Estimated by a model fitted to DFT

diamond (carbon), carbon–zinc complex (C_i–Zn_C); estimated HSE; binding energy for Zn_C′ + C_i^{×} ⇌ (Zn_C-C_i)′ (positive means attraction): 3.36 eV
monoclinic hafnia, hafnium–zirconium complex (Hf_i–Zr_Hf); estimated HSE; binding energy for Zr_Hf^{×} + Hf_i′ ⇌ (Zr_Hf-Hf_i)′ (positive means attraction): 0.54 eV
alpha-aluminum oxide, tellurium–lutetium complex (Te_O–Lu_Al); surrogate HSE; binding energy for Lu_Al^{×} + Te_O^{••••} ⇌ (Lu_Al-Te_O)^{••••} (positive means attraction): 1.07 eV
ZnO (zinc(II) oxide), zinc–zirconium complex (Zn_i–Zr_Zn); ML-estimated HSE; binding energy for n-type limit, E_F = E_c (positive means attraction): -0.63 eV
2H-MoS2 (space group P63/mmc), W on Mo's site next to interstitial Cl; ML-estimated HSE; binding energy for W_Mo^{×} + Cl_i^{×} ⇌ (W_Mo-Cl_i)^{×} (positive means attraction): 0.17 eV
HfZrO4 (HZO) (space group Pc), strontium–sodium complex (Sr_Hf–Na_Zr), ordered arrangement of the alloy atoms; surrogate HSE; binding energy for Na_Zr′ + Sr_Hf^{×} ⇌ (Na_Zr-Sr_Hf)′ (positive means attraction): 1.16 eV
cubic boron arsenide, tungsten–phosphorus complex (W_B–P_B); ML-HSE; binding energy for P_B^{•} + W_B^{×} ⇌ (P_B-W_B)^{•} (positive means attraction): 0.51 eV
wurtzite GaN (space group P63mc), Cl on N's site next to interstitial F; ML-predicted HSE; binding energy for neutral defects (positive means attraction): 3.61 eV
CaF2 (space group Fm-3m), Al on Ca's site next to interstitial Na; ML-HSE; binding energy for Al_Ca′ + Na_i^{×} ⇌ (Al_Ca-Na_i)′ (positive means attraction): 1 eV
AlN (aluminum nitride), titanium–arsenic complex (Ti_Al–As_N); ML-estimated HSE; binding energy for As_N^{••} + Ti_Al^{•} ⇌ (As_N-Ti_Al)^{•••} (positive means attraction): -0.63 eV
GaAs (gallium(III) arsenide), zinc–fluorine complex (Zn_Ga–F_As); ML-HSE; binding energy for E_F = E_v + E_g/2 (positive means attraction): 1.11 eV
alpha-quartz silicon dioxide (space group P3_221), potassium–boron complex (K_Si–B_Si); surrogate HSE; binding energy for B_Si′ + K_Si^{×} ⇌ (B_Si-K_Si)′ (positive means attraction): 2.27 eV